Bi2Sn2Se5 (space group P-3m1)
functional: ML-r2SCAN+rVV10
hole mass: 0.33 m_e

RhPb2 on c-BN(110)
functional: ML-r2SCAN with HSE06 band edges
remark: this method failed a lab check
electron barrier: 2.17 eV

amorphous Ge0.23As0.37Te0.18Se0.22
functional: ML-HSE06
remark: a learned potential made the glass
estimated gap without tail states: 1.60 eV

UTiSi (space group P4/m)
functional: ML-r²SCAN
estimated band gap: 0.00 eV

amorphous Ga0.79Mg0.21O1.4
functional: ML-r2SCAN+rVV10
remark: a learned potential made the glass
density: 4.82 g/cm³

In3Se2S (space group Pnnm)
functional: ML-r2SCAN+rVV10
remark: without LO-TO splitting
highest zone-center phonon frequency: 288 cm⁻¹

Cu3Os(001) surface (space group Pmmn)
functional: an ML model of the study of adsorption in HSE06 (starting from r2SCAN's structures)
adsorption energy of S by HSE06: -1.58 eV

Ho4PdGa12 (space group Im-3m)
functional: ML-r²SCAN
formation energy: -0.65 eV per atom

Y4Al2Cu7Si6Ni (space group P-4m2)
functional: ML-r²SCAN
shear modulus: 71 GPa

amorphous Al0.9Zn0.1S1.45 on GaN
functional: ML-r2SCAN with hybrid band edges
remark: a learned potential made the glass; this method failed a lab check
electron barrier: 1.90 eV

Nd5Th4Co19Os6C5 (space group P6/mmm)
functional: ML-r²SCAN
remark: 4f levels left out
estimated band gap: 0.00 eV

K2NaSb (space group Cmcm)
functional: ML-r2SCAN+rVV10
hole mass: 2.76 m_e

Mg7Bi2O10 (space group Pmm2)
functional: ML-GW (G0W0 from r2SCAN)
estimated band gap: 2.46 eV

La2Zr3N6(011) surface (space group C2/m)
functional: ML-r²SCAN
surface energy: 1.01 J/m²

RuPtAu2 (space group P4mm)
functional: ML-r²SCAN
bulk modulus: 196 GPa

Pm-3m TmTl(100) on P2/c Lu2WO6(001)
functional: ML-r2SCAN+rVV10 with HSE06 band edges
remark: this method failed a lab check; 4f levels left out
electron barrier: 0.49 eV

ABW-type CsAlSiO4
functional: ML-HSE06, on the structure from r2SCAN
electronic permittivity in HSE06: 2.43

TlPbLaBr6 (space group P21/c)
functional: ML-r2SCAN+rVV10
estimated band gap: 3.51 eV

Hg0.3125Zn0.6875S/Ge interface, pseudomorphic on In0.25Al0.75As(001)
functional: ML-HSE06+SOC
remark: this method failed a lab check
electron barrier from the first layer into the second: 0.21 eV

PtSi contact on GaN (0001)
functional: ML-r²SCAN
interface energy: 1.01 J/m²

CuTaSeS(10-10) surface (space group P63mc)
functional: ML-r2SCAN+rVV10
ionization potential: 4.70 eV

ZrGe3 (space group Pm-3m), neutral Zr vacancy, Zr-rich
functional: ML-r²SCAN
formation energy: 1.63 eV

Hf3CoNi2Al3 (space group P-3m1)
functional: ML-r²SCAN
formation energy: -0.57 eV per atom

LiCs2CuS2 (space group Ibam)
functional: ML-r2SCAN+rVV10
hole mass: 1.74 m_e